Estimates for ideal, clean interfaces

ML-predicted r2SCAN+rVV10 gives the orthorhombic AlInN$_{2}$ (110) [wurtzite (10-10)]/tetragonal Bi$_{2}$O$_{2}$Se (112) interface a work per unit area to separate the interface into two free surfaces of 1.83 J m⁻².